an ML model of a dielectric-dependent hybrid + SOC predicts that the junction between β-Al0.75In0.25GaO3 and β-Al1.5Ga0.5O3 on β-Al1.25In0.5Ga0.25O3(−201) (remark: this method failed a lab check) has a conduction band offset E_c(second layer) − E_c(first layer) of 0.63 eV.

an ML model of a dielectric-dependent hybrid + SOC gives the junction between PbSnO3 and Ba0.5Pb0.5SnO3 on PbSn0.5Ti0.5O3(001) (remark: this method failed a lab check) a conduction band offset E_c(second layer) − E_c(first layer) of -0.47 eV.

an ML model of a dielectric-dependent hybrid + SOC predicts that the junction between KNb0.25Sb0.75O3 and KTa0.5Nb0.5O3 on BaZr0.75Sn0.25O3(001) (remark: this method failed a lab check) has a conduction band offset E_c(second layer) − E_c(first layer) of 0.91 eV.

an ML model of a dielectric-dependent hybrid + SOC gives KTaO3/PbHf0.5Ti0.5O3 on GdYSe3(001) (remark: this method failed a lab check) a conduction band offset E_c(second layer) − E_c(first layer) of 0.49 eV.

an ML model of a dielectric-dependent hybrid + SOC gives β-AlIn0.5Ga0.5O3/β-Al0.5In0.25Ga1.25O3 on β-Al0.25Ga1.75O3(010) (remark: this method failed a lab check) a conduction band offset E_c(second layer) − E_c(first layer) of 0.22 eV.

an ML model of a dielectric-dependent hybrid + SOC gives the junction between Ca0.5Pb0.5ZrO3 and LaGa0.75Sc0.25O3 on Sr0.5Ca0.5Zr0.75Ti0.25O3(001) (remark: this method failed a lab check) a conduction band offset E_c(second layer) − E_c(first layer) of 0.96 eV.

an ML model of a dielectric-dependent hybrid + SOC predicts that the junction between KTa0.75Nb0.25O3 and Ba0.5Ca0.5SnO3 on LSAT(001) (remark: this method failed a lab check) has a conduction band offset E_c(second layer) − E_c(first layer) of 0.62 eV.

an ML model of a dielectric-dependent hybrid + SOC gives the junction between KNb0.5Sb0.5O3 and Ba0.5Pb0.5Zr0.75Ge0.25O3 on PbZrO3(001) (remark: this method failed a lab check) a conduction band offset E_c(second layer) − E_c(first layer) of 1.22 eV.

an ML model of a dielectric-dependent hybrid + SOC predicts that the junction between β-Al0.5In0.5GaO3 and β-AlGaO3 on β-Al0.25In0.25Ga1.5O3(001) (remark: this method failed a lab check) has a conduction band offset E_c(second layer) − E_c(first layer) of 0.83 eV.

an ML model of a dielectric-dependent hybrid + SOC predicts that the junction between La0.5Y0.5Sc0.75Lu0.25O3 and NaSbO3 on NdScO3(001) (remark: this method failed a lab check) has a conduction band offset E_c(second layer) − E_c(first layer) of -4.04 eV.

an ML model of a dielectric-dependent hybrid + SOC predicts that the junction between BaTiO3 and PbSn0.75Ti0.25O3 on Sr0.5Pb0.5Sn0.75Ti0.25O3(001) (remark: this method failed a lab check) has a conduction band offset E_c(second layer) − E_c(first layer) of 0.68 eV.

an ML model of a dielectric-dependent hybrid + SOC predicts that the junction between β-Ga2O3 and β-Al1.5In0.5O3 on β-Al0.75Ga1.25O3(010) (remark: this method failed a lab check) has a conduction band offset E_c(second layer) − E_c(first layer) of 0.78 eV.